# Properties predicted by machine learning

Crystal & Method & Remark & Hole barrier from the first layer into the second [eV] \\
\hline
Ba0.5Ca0.5Zr0.75Sn0.25O3/PbSnO3 on CaZrO3(001) & an ML model of a dielectric-dependent hybrid + spin-orbit coupling & this method failed a lab check & -1.1 \\